Estimated by a model fitted to DFT

compound, method, work of separation [J/m²]
Fm-3m LiCl(100) on I-4 Cu2ZnSnSe4(001), ML-r2SCAN+rVV10, 0.34